Estimates, from a fitted model

ML-estimated melting point [K]
Mn3.98Nb9.02 is 1916
I4RbY is 889
Mg3Sb6I2O25 is 1341
F5Sb is 374
Na3PS3 [#198] is 912
Cs2F7H5 [#14] is 322
Br4Hf [#13] is 693
NiSe4SnTl2 [#121] is 951